## Sr2V2Cd2O9 (space group C2), (100)-oriented surface
ML-r²SCAN results
valence band maximum below the vacuum level: 6.32 eV

## EuYAl6(BO3)8 (space group C2), (001)-oriented surface
ML-r²SCAN results
valence band maximum below the vacuum level: 6.94 eV

## Mg4CdO5 (space group C2/m), (101)-oriented surface
ML-r²SCAN results
valence band maximum below the vacuum level: 5.07 eV

## Fe2GeO5 (space group C2/c), (010)-oriented surface
ML-r²SCAN results
valence band maximum below the vacuum level: 6.62 eV

## C12H14FeN4O6 (space group P-1), (100) surface
ML-r2SCAN+rVV10 results
valence band maximum below the vacuum level: 3.65 eV

## manganese(IV) oxide (MnO2) (space group I4_1/amd), (101)-oriented surface
ML-r2SCAN+U results
valence band maximum below the vacuum level: 7.31 eV

## GaAlO2 (space group R-3m), (01-12)-oriented surface
ML-r2SCAN+rVV10 results
valence band maximum below the vacuum level: 4.55 eV

## Cd2Mn3O8 (space group C2/m), (001) surface
ML-r2SCAN+rVV10 results
valence band maximum below the vacuum level: 5.89 eV

## Na2SiH6 (space group Fm-3m), (111)-oriented surface
ML-r²SCAN results
valence band maximum below the vacuum level: 4.37 eV

## Rb2V(PO4)2 (space group P-1), (21-2) surface
ML-r2SCAN+U results
valence band maximum below the vacuum level: 5.32 eV

## BaGe2TeSe4 (space group I4_122), (301)-oriented surface
ML-r²SCAN results
valence band maximum below the vacuum level: 5.38 eV

## SnSeO (space group P4/n), (001)-oriented surface
ML-r²SCAN results
valence band maximum below the vacuum level: 6.48 eV

## MoAgAsS (space group P6_3mc), (0001)-oriented surface
ML-r2SCAN+rVV10 results
valence band maximum below the vacuum level: 4.26 eV

## YAlSe3 (space group Pm), (001)-oriented surface
ML-r²SCAN results
valence band maximum below the vacuum level: 6.32 eV

## BiOBr (space group P4/nmm), (110) surface
ML-r²SCAN results
valence band maximum below the vacuum level: 6.71 eV

## SrCa(CO3)2 (space group P-62m), (10-10) surface
ML-r²SCAN results
valence band maximum below the vacuum level: 5.90 eV

## Sr2Lu2O5 (space group Cmcm), (130) surface
ML-r²SCAN results
valence band maximum below the vacuum level: 3.88 eV

## SrLaFeO4 (space group I4mm), (100)-oriented surface
ML-r2SCAN+U+rVV10 results
valence band maximum below the vacuum level: 4.27 eV

## CaPb3S4 (space group Pm-3m), (100) surface
ML-r2SCAN+rVV10 results
valence band maximum below the vacuum level: 4.34 eV

## CuGaS2 (space group Pna21), (210) surface
ML-r2SCAN+D4 results
valence band maximum below the vacuum level: 5.41 eV

## NaCuNpTe3 (space group Cmcm), (023)-oriented surface
ML-r2SCAN+rVV10 results
valence band maximum below the vacuum level: 4.64 eV

## Y4MnN5 (space group P-1), (010)-oriented surface
ML-r²SCAN results
valence band maximum below the vacuum level: 2.89 eV

## SeNCl4 (space group Pbam), (010)-oriented surface
ML-r2SCAN+rVV10 results
valence band maximum below the vacuum level: 7.22 eV

## lanthanum(III) oxide (La2O3) (space group Pbca), (100)-oriented surface
ML-r²SCAN results
valence band maximum below the vacuum level: 4.84 eV

## SrHgS2 (space group Fd-3m), (110)-oriented surface
ML-r2SCAN+rVV10 results
valence band maximum below the vacuum level: 4.95 eV

## AgZnGaO3 (space group I-4m2), (100) surface
ML-r²SCAN results
valence band maximum below the vacuum level: 5.84 eV

## C4H12AuN (space group P4/nmm), (001)-oriented surface
ML-r2SCAN+rVV10 results
valence band maximum below the vacuum level: 4.93 eV

## La2Si2O7 (space group P21/c), (10-2) surface
ML-r²SCAN results
valence band maximum below the vacuum level: 5.01 eV

## nickel(II) chromate (NiCrO4) (space group Cmcm), (112)-oriented surface
ML-r2SCAN+U+rVV10 results
valence band maximum below the vacuum level: 7.58 eV

## Sr2GdO3F (space group P4/nmm), (001)-oriented surface
ML-r²SCAN results
valence band maximum below the vacuum level: 4.34 eV

## Li2Cd2S3 (space group R-3m), (01-12)-oriented surface
ML-r2SCAN+rVV10 results
valence band maximum below the vacuum level: 5.47 eV

## Cs2Na2PtO4 (space group C2/m), (11-1)-oriented surface
ML-r²SCAN results
valence band maximum below the vacuum level: 2.14 eV